# Approximate values from a learned model for real and hypothetical materials (not calculations)

Task: estimate the ML-r2SCAN result for Ca2ScRh5Ga2 in P4/mbm.
Answer: plasmonic quality −ε1/ε2 at 633 nm 0.19

Task: estimate the ML-r2SCAN result for Sb3As6Ru7Rh14 in Pmn21.
Answer: plasmonic quality −ε1/ε2 at 633 nm 0.05

Q: What does ML-r2SCAN give for CaLaAl6PdRh in P-62m?
A: The plasmonic quality −ε1/ε2 at 633 nm is 0.15.

Task: estimate the ML-r2SCAN result for Mg4ZnAu3 in P4/mmm.
Answer: plasmonic quality −ε1/ε2 at 633 nm 2.58

Task: estimate the ML-r2SCAN result for LaYRuPd in F-43m.
Answer: plasmonic quality −ε1/ε2 at 633 nm 0.18

Q: What does ML-r2SCAN give for Mg2IrAu in Fm-3m?
A: The plasmonic quality −ε1/ε2 at 633 nm is 0.82.

Q: What does ML-r2SCAN give for HfTiTaNb in P42/mmc?
A: The plasmonic quality −ε1/ε2 at 633 nm is 0.50.

Task: estimate the ML-r2SCAN result for DyAgCd in Pnma.
Answer: plasmonic quality −ε1/ε2 at 633 nm 0.52

Q: What does ML-r2SCAN give for MgAl7Fe8Pd3 in Amm2?
A: The plasmonic quality −ε1/ε2 at 633 nm is 0.21.

Task: estimate the ML-r2SCAN result for Li4Y3Ag2Ge6 in Pmma.
Answer: plasmonic quality −ε1/ε2 at 633 nm 0.00

Task: estimate the ML-r2SCAN result for La2Ir3AgMg4 in P-4m2.
Answer: plasmonic quality −ε1/ε2 at 633 nm 0.12

Task: estimate the ML-r2SCAN result for Ca2CuGa5 in P-1.
Answer: plasmonic quality −ε1/ε2 at 633 nm 0.09

Task: estimate the ML-r2SCAN result for La2AgGa4Mo3 in P-4m2.
Answer: plasmonic quality −ε1/ε2 at 633 nm 0.06

Q: What does ML-r2SCAN give for ScPd2F4 in I4/mmm?
A: The plasmonic quality −ε1/ε2 at 633 nm is 0.25.

Q: What does ML-r2SCAN give for Mg12Ga6Ge in R-3?
A: The plasmonic quality −ε1/ε2 at 633 nm is 1.18.

Task: estimate the ML-r2SCAN result for Sr2Cu3Ge5 in Ibam.
Answer: plasmonic quality −ε1/ε2 at 633 nm 0.15